Surrogate-model predictions

formula; method; remark; work of separation [J/m²]
zinc blende-structured SiC(110)/La(001) interface; ML-predicted r2SCAN+rVV10; this method failed its lab check; 2.79
Pm-3m CoGa(110) on I4/mmm SrGa4(112); ML-predicted r2SCAN+rVV10; -; 1.98
V2GaC(10-10) (P63/mmc) grown on Sn(100) (I41/amd); ML-predicted r2SCAN+rVV10; -; 1.47
Pt2B(0001) (P63/mmc) grown on KO(111) (Cmce); ML-predicted r2SCAN+rVV10; this method failed a lab check: work of separation; 0.74
Al3Sc(111) on MoO2(−101) (tugarinovite structure); ML-predicted r2SCAN+rVV10; this method has passed no lab check, and failed one on pairs that react; 2.58
Ba2HfS4(001) (I4/mmm) grown on TiO2(110) (P42/mnm); ML-predicted r2SCAN+rVV10; -; 0.61
TiRu(111) (Pm-3m) grown on CoSi2(111) (Fm-3m); ML-predicted r2SCAN+rVV10; -; 4.19
P4/mmm TiAl(101) on Pnma GdGaO3(001); ML-predicted r2SCAN+rVV10; this method failed a lab check: work of separation; 2.29
PtIn2(111) (Fm-3m) grown on Ag2ZnSnS4(001) (I-42m); ML-predicted r2SCAN+rVV10; this method failed a lab check: work of separation; 0.92
Im-3m Nb(100) on Fm-3m Cu(110); ML-predicted r2SCAN+rVV10; -; 3.8
TiSb2(101) (I4/mcm) grown on CaCN2(01-12) (R-3m); ML-predicted r2SCAN+rVV10; this method failed a lab check: work of separation; 0.86
B-terminated TiB2(0001)/TiN(001) interface; ML-predicted r2SCAN+rVV10; this method has passed no lab check, and failed one on pairs that react; 2.77
TiSi(210) (Pnma) grown on Ta2C(10-10) (P-3m1); ML-predicted r2SCAN+rVV10; -; 4.92
ThS2(100) (Pnma) grown on BaO(100) (Fm-3m); ML-predicted r2SCAN+rVV10; -; 0.42
P63/mmc Be(10-11) on Fm-3m NaBr(110); ML-predicted r2SCAN+rVV10; this method failed a lab check: work of separation; 0.38
CaTiO3(100)/Li(110) interface; ML-predicted r2SCAN+rVV10; this method failed a lab check: a work of adhesion's change between two substrates; 1.37